These calculated values have been blurred a little, so none is exact.

We consider S for Si in plane 1 (site 3, with 2 Ti, 2 Ge and 1 Si as neighbours) at a contact of amorphous Ti0.50(Si,Ge)0.50 on Si0.5Ge0.5, wide sample 3, for which the approximate HSE06 + spin-orbit coupling segregation energy from the bulk is about -3.10 eV.
Method: approximate r²SCAN; property: lowest energy found relative to the nearest pair (charge +2, 4.34 Å apart); structure: the silicon-fluorine pair (SiIn–FO) in bixbyite In2O3 (#206); value: about 1.1 eV.
The approximate r²SCAN result for the top of the highest hop in which the guest moves of migration of the Ge_Ni–V_Ni pair in Ni (#225, fcc) is about 0.60 eV.
For the copper-calcium pair (Cu_i–Ca_Hf) in monoclinic HfO2 (#14), the metastable transition level below conduction band (-2/-3) at the approximate HSE level of theory is about 0.8 eV.
Evaluating the valence offset (film less substrate) for RuSi(100) [P2_13] deposited on Ga3PO7(11-20) [R3m] with approximate r2SCAN+rVV10 with HSE06 band edges gives 3.2 eV.
Density functional theory with approximate HSE puts the migration barrier (within the (0 0 1) plane) for Zn migration by the interstitial mechanism in WS2 (P63/mmc, bulk 2H, charge +2) at 0.2 eV.
The approximate r²SCAN prediction for the activation energy of diffusion of migration of the Mg_Ti–V_Ti pair in Ti (#194, hcp) is about 3.1 eV.
Estimated segregation energy (from the interior of Si0.25Ge0.75) for Bi substituting for Ge or Si at the interface of Ge grown on Si0.25Ge0.75(001) (areal density 1.59 × 10¹⁴ cm⁻²) (remark: the alloy is an ordered stand-in) (approximate HSE): about 0.00 eV.
Based on approximate r²SCAN, the vacancy formation energy for migration of the Si_Mo–V_Mo pair in Mo (#229, bcc) is estimated at about 3.15 eV.
In this work, the hole barrier from the first layer into the second for InAs0.5625P0.4375/InAs0.0625P0.9375 on InAs0.0625P0.9375(001) at the approximate HSE06 + spin-orbit coupling level is about 0.7 eV.
Q: What is the approximate HSE migration barrier (in all three dimensions) for Ru migration by the interstitial mechanism in ZnO (P63mc, wurtzite, charge +3, unpaired electrons: 1) (remark: The search reached its limit of time before it had tried every likely hop, so a lower path is likelier than usual)? A: 1.58 eV.
Within approximate HSE, the transition level above valence band (0/-1) for the tin-lutetium pair (SnHf–LuHf) in monoclinic HfO2 (#14) comes to about 0.4 eV.
